CaI$_2$(0001) deposited on t-ZrO$_2$(001) was studied in ML-r2SCAN+rVV10, where its interface dipole equals -0.3 eV.
IrSi(010) deposited on Te(10$\bar{1}$0) was studied in ML-r2SCAN+rVV10, where its interface dipole equals 0.5 eV.
Within ML-r2SCAN+rVV10, Fm-3m Xe(111) on Fd-3m Ca2Ta2O7(110) is found to have an interface dipole of -0.4 eV.
Within ML-r2SCAN+rVV10, P63/mmc InGaO3(11-20) on P-3c1 Mg4Nb2O9(0001) is found to have an interface dipole of 1.1 eV.
MgS(100) deposited on Bi$_2$OS$_2$(001) was studied in ML-r2SCAN+rVV10, where its interface dipole equals 0.0 eV.
Within ML-r2SCAN+rVV10, P63/m Si3N4(0001) on Pnna BiTaO4(010) is found to have an interface dipole of 2.5 eV.
Within ML-r2SCAN+rVV10, Cu$_2$ZnGeSe$_4$(001) deposited on Cu$_2$CdGeTe$_4$(001) is found to have an interface dipole of 0.1 eV.
P6/mmm YSi2(10-10) on Pm-3m CsBr(110) was studied in ML-r2SCAN+rVV10, where its interface dipole equals 1.1 eV.
Within ML-r2SCAN+rVV10, SnF$_4$(001) deposited on MgSiN$_2$(010) is found to have an interface dipole of 2.2 eV.
CsPbF$_3$(100) deposited on SrSnO$_3$(010) was studied in ML-r2SCAN+rVV10, where its interface dipole equals -0.9 eV.
Within ML-r2SCAN+rVV10, Bi$_2$O$_3$(010) deposited on Ge$_2$ON$_2$(110) is found to have an interface dipole of -1.3 eV.
Cu(111) deposited on InF$_3$(01$\bar{1}$2), lattice match 2 was studied in ML-r2SCAN+rVV10, where its interface dipole equals -1.3 eV.
BeSe(110) deposited on hexagonal Si$_3$N$_4$(11$\bar{2}$0) was studied in ML-r2SCAN+rVV10, where its interface dipole equals -0.7 eV.
BeTe(110) deposited on RuSi(100) was studied in ML-r2SCAN+rVV10, where its interface dipole equals 0.1 eV.
Mo$_2$B(211) deposited on ZnTe(110) was studied in ML-r2SCAN+rVV10, where its interface dipole equals 0.7 eV.
Zn$_2$SnO$_4$(010) [spinel (110)] deposited on Ge(100) was studied in ML-r2SCAN+rVV10, where its interface dipole equals 0.0 eV.
Within ML-r2SCAN+rVV10, CaCO$_3$(21$\bar{3}$4) deposited on rhombohedral InSe(0001), lattice match 2 is found to have an interface dipole of 0.0 eV.
Within ML-r2SCAN+rVV10, Na$_2$O(111) deposited on Na$_2$HgO$_2$(001) is found to have an interface dipole of 0.1 eV.
Within ML-r2SCAN+rVV10, hexagonal BN(0001) deposited on MgF$_2$(100) is found to have an interface dipole of -0.1 eV.
Within ML-r2SCAN+rVV10, Li$_2$CeP$_2$(0001) deposited on Si(111) is found to have an interface dipole of -1.8 eV.
Within ML-r2SCAN+rVV10, cubic LaAlO$_3$(100) deposited on InGaP$_2$(001) [zincblende (100)] is found to have an interface dipole of -1.3 eV.
Pna21 LiB3O5(100) on P-1 HfZrO4(001) [baddeleyite (001)] was studied in ML-r2SCAN+rVV10, where its interface dipole equals 0.1 eV.
Fm-3m HfC(100) on I-42m Cu2HgSiTe4(001) was studied in ML-r2SCAN+rVV10, where its interface dipole equals -0.2 eV.
Within ML-r2SCAN+rVV10, GaAs(110) deposited on Bi$_2$OS$_2$(001) is found to have an interface dipole of 0.3 eV.